TiNiF6 (R-3) by ML-r2SCAN+U (remark: without LO-TO splitting) => highest zone-center phonon 654 cm-1
amorphous Si0.52La0.48O1.557N0.135 by ML-DFT-r2SCAN (remark: a learned potential made the glass) => formation energy -3.2 eV/atom
MgSe0.9375Te0.0625/Zn0.1875Cd0.625Mg0.1875Se interface on a (001) InAs0.625P0.375 substrate by ML-HSE06 with spin–orbit coupling (remark: this method failed a lab check) => hole barrier from the first layer into the second -0.4 eV
Ni2Cr7Zn2ScS16 (P3m1) by ML-DFT-r2SCAN => hole mass 4 m_e